Rough figures, taken from calculations and perturbed at random.

Within approximate r2SCAN meta-GGA, the (2+/0) thermodynamic transition level above the valence band edge for a Zn–Ga defect pair (Zn_Ga–Ga_i) in wurtzite gallium nitride (remark: Zn_Ga–Ga_i(+2) has rearranged away from the named sites; Zn_Ga–Ga_i(0) has rearranged away from the named sites) comes to about 2.55 eV.
Estimated (3+/2+) thermodynamic transition level above the valence band edge for a C–vacancy defect pair (C_O–V_O) in ferroelectric orthorhombic hafnium oxide (approximate PBE0): about 3.42 eV.
The entry for an Al–vacancy defect pair (Al_Y–V_O) in cubic yttrium oxide records the approximate PBE0 (-/2-) thermodynamic transition level above the valence band edge as 6.01 eV.
Property: (2-/4-) thermodynamic transition level above the valence band edge; system: a Si–vacancy defect pair (Si_Al–V_La) in rhombohedral lanthanum aluminate (R-3c) (remark: at or just beyond a band edge in HSE06); approximate r2SCAN meta-GGA value: 4.50 eV.
For an Al–Hf defect pair (Al_Y–Hf_Y) in cubic yttrium oxide (Ia-3), the (+/0) thermodynamic transition level above the valence band edge expected from approximate r2SCAN meta-GGA is about 4.44 eV.
Modelling Hf on Si's site next to Si on N's site in β-Si3N4 (P63/m) with approximate HSE06 hybrid DFT, one finds that the (-/2-) thermodynamic transition level above the valence band edge is about 4.64 eV.
Method: approximate HSE06 hybrid DFT; property: (0/-) thermodynamic transition level above the valence band edge; structure: an Au–N defect pair (Au_Si–N_Si) in diamond cubic silicon; value: 0.91 eV.
The short answer is that the approximate r2SCAN meta-GGA (0/2-) thermodynamic transition level above the valence band edge for Ge on Al's site next to Zn on Al's site in α-Al2O3 (R-3c) is about 5.64 eV.
Question: For a Mg–Cu defect pair (Mg_Si–Cu_i) in α-quartz silica (P3_221) (remark: Mg_Si–Cu_i(0) can rearrange into a lower defect; Mg_Si–Cu_i can rearrange into a lower defect), what is the (0/-) thermodynamic transition level above the valence band edge in approximate HSE06 hybrid DFT? Answer: about 4.3 eV.
Property: (2+/+) thermodynamic transition level above the valence band edge; system: Ca on Y's site next to N on O's site in cubic Y2O3 (Ia-3); approximate PBE0 value: 2.4 eV.
The approximate HSE06 hybrid DFT data give the (-/3-) thermodynamic transition level above the valence band edge for P on Si's site next to a vacancy of Si in α-quartz SiO2 (P3221) (remark: P_Si–v_Si(-1) has rearranged away from the named sites; the host may rearrange around P_Si–v_Si(-1); P_Si–v_Si(-3) may not be converged) as about 5.04 eV.
Approximate r2SCAN meta-GGA predicts the (0/-) thermodynamic transition level above the valence band edge for a Si–vacancy defect pair (Si_C–V_C) in 4H-silicon carbide (remark: Si_C–v_C can rearrange into a lower defect) to be 2.1 eV.
The approximate HSE06 hybrid DFT result for the (2+/0) thermodynamic transition level above the valence band edge of a Ge–F defect pair (Ge_Zr–F_i) in monoclinic zirconia (remark: Ge_Zr–F_i(+2) can rearrange into a lower defect; Ge_Zr–F_i can rearrange into a lower defect; the host may rearrange around Ge_Zr–F_i(+2)) is about 0.59 eV.
What does approximate HSE06 hybrid DFT give for the (0/-) thermodynamic transition level above the valence band edge of a Be–Si defect pair (Be_B–Si_As) in cubic boron arsenide (F-43m)? -0.26 eV.
Going by approximate r2SCAN meta-GGA, the (4+/2+) thermodynamic transition level above the valence band edge for a C–Ti defect pair (C_O–Ti_Hf) in hafnium oxide (Pca2_1) (remark: the host may rearrange around C_O–Ti_Hf(+4)) should be about 1.30 eV.
Note on C on the O site in hafnium oxide (Pca2_1) (remark: the host may rearrange around C_O(+6); C_O(+6) may not be converged; the host may rearrange around C_O(+4)): (6+/4+) thermodynamic transition level above the valence band edge with approximate PBE0 is 2.47 eV.
Here the (2+/+) thermodynamic transition level above the valence band edge for a Ca–Ge defect pair (Ca_Al–Ge_Al) in wurtzite aluminum nitride is given by approximate r2SCAN meta-GGA as about -0.3 eV.
